Estimates from a network trained on simulations for real and hypothetical materials

Task: estimate the ML-HSE06 result for Li4O5Te (I4/m).
Answer: predicted band gap 4.59 eV

Task: estimate the ML-HSE06 result for K2AgSb (Cmcm).
Answer: predicted band gap 1.76 eV

Task: estimate the ML-GW (G0W0 from r2SCAN) result for AgN2O6Rb (I-42d).
Answer: predicted band gap 6.09 eV

Task: estimate the ML-HSE06 result for As3Ba4CuSr4Te2 (C2).
Answer: predicted band gap 0.84 eV

Q: What does ML-HSE06 give for Na5IBr4 (R-3m)?
A: The predicted band gap is 4.20 eV.

Q: What does ML-HSE06 give for Al5Ba3CsO12SiTe (P2)?
A: The predicted band gap is 3.51 eV.

Q: What does ML-HSE06 give for GeO17Pa3Sn3Tl3 (Pmma)?
A: The predicted band gap is 2.68 eV.

Q: What does ML-HSE06 give for BeZn2CdTe7Mo2S (Fmm2)?
A: The predicted band gap is 1.05 eV.